Surrogate-model predictions

1. β-gallium oxide (space group C2/m), N-on-O substitution neighboring interstitial vanadium: ML-predicted hybrid DFT (HSE06) binding energy of the complex (energy released on pairing) for Fermi level at the host's own trapped hole's level -2.86 eV
2. monoclinic HfO2 (space group P21/c), Zr on Hf's site next to interstitial H: ML-predicted hybrid DFT (HSE06) binding energy of the complex (energy released on pairing) for Zr_{Hf}⁰ + H_{i}⁻ → (Zr_{Hf}–H_{i})⁻ 0.11 eV
3. monoclinic zirconia (space group P21/c), Ge–P defect pair (Ge_{Zr}–P_{O}): ML-estimated hybrid DFT (HSE06) (remark: shallow levels aren't counted) (3+/5+) CTL above the VBM 2.02 eV
4. wurtzite aluminum nitride, B–K defect pair (B_{Al}–K_{Al}): estimated hybrid DFT (HSE06) (remark: shallow levels aren't counted) (+/2+) CTL above the VBM 0.32 eV
5. zincblende gallium arsenide (space group F-43m), Fe–S defect pair (Fe_{Ga}–S_{As}): ML-predicted hybrid DFT (HSE06) binding energy of the complex (energy released on pairing) for Fe_{Ga}⁻ + S_{As}⁺ → (Fe_{Ga}–S_{As})⁰ 0.68 eV
6. α-quartz silica, Be–Sc defect pair (Be_{Si}–Sc_{Si}): estimated hybrid DFT (HSE06) (remark: shallow levels aren't counted) (-/0) CTL above the VBM 2.15 eV
7. MgO (space group Fm-3m), vacancy of Mg next to interstitial Cl: surrogate hybrid DFT (HSE06) binding energy of the complex (energy released on pairing) for V_{Mg}²⁻ + Cl_{i}⁰ → (V_{Mg}–Cl_{i})²⁻ 1.27 eV
8. α-Al2O3 (space group R-3c), B on Al's site next to Cl on O's site: ML-hybrid DFT (HSE06) binding energy of the complex (energy released on pairing) for B_{Al}²⁻ + Cl_{O}⁻ → (B_{Al}–Cl_{O})³⁻ 2.48 eV
9. rutile germanium dioxide, diffusion of the Ca_{Ge}-V_{Ge} complex, q=-6: estimated DFT (r2SCAN) migration barrier 2.5 eV
10. wurtzite gallium nitride (space group P63mc), Ca–Te defect pair (Ca_{Ga}–Te_{N}): ML-predicted hybrid DFT (HSE06) binding energy of the complex (energy released on pairing) for Ca_{Ga}⁺ + Te_{N}²⁺ + h⁺ → (Ca_{Ga}–Te_{N})⁴⁺ 1.74 eV
11. 4H-silicon carbide (space group P63mc), Al–N defect pair (Al_{Si}–N_{C}): surrogate hybrid DFT (HSE06) binding energy of the complex (energy released on pairing) for Al_{Si}⁻ + N_{C}⁺ → (Al_{Si}–N_{C})⁰ 0.96 eV
12. wurtzite zinc oxide, migration of the N interstitial, q=0: ML-predicted DFT (r2SCAN) migration barrier 1.67 eV